Neural-network predictions (not simulated directly)

According to ML-r2SCAN+rVV10, monoclinic Sn₂SeO [P2₁/m] has a θD (from mean phonon frequency) of 331 K.